Surrogate-model predictions for real and hypothetical materials (not simulated directly).

Compound	Symmetry	System	Method	Remark	Result
Dy3Fe2Ge6Pt4	P21212	-	ML-DFT-r2SCAN	-	shear modulus G 49 GPa
TmY2O3BrCl2	P-3m1	-	ML-DFT-r2SCAN	without LO-TO splitting	highest optical phonon frequency at Γ 565 1/cm
SrTiSiO5	P2_1/c	-	ML-DFT-r2SCAN	-	r2SCAN-BTE orientationally averaged lattice thermal conductivity at 300 K in the isotopically pure limit 4.0 W m⁻¹ K⁻¹
Nb2Ru3Ge2	R3m	(01-18) face	ML-r2SCAN+rVV10	-	γ_surf 2.59 J m-2
S0.5Ge0.24Se0.14Ga0.07Sb0.05 glass	-	-	an ML model of a learned potential	-	specific mass 3.33 g/cm³
Sr0.5Pb0.5SnO3/Ba0.5Pb0.5HfO3 on Sr0.5Pb0.5SnO3(001)	-	-	an ML model of a dielectric-dependent hybrid + SOC	this method failed a lab check	VBO (Sr0.5Pb0.5SnO3 relative to Ba0.5Pb0.5HfO3) -0.08 eV
RuY on an a-HfO2 substrate	-	-	ML-DFT-r2SCAN	a learned potential made the glass	unrelaxed W_sep 3.25 J m-2
Cd2Cu9AgF27	Amm2	(101) surface	ML-DFT-r2SCAN	-	γ_surf 0.47 J m-2